Surrogate-model predictions for known or invented materials.

[an ML model of a learned potential] amorphous Si-Ta-Y-O-N (cation ratio Si:Ta:Y = 57:26:17, N/(N+O) = 0.28): density = 4.60 g/cm³
[ML-r²SCAN] Ti3Rh2Pt in P4/mmm: formation energy = -0.83 eV per atom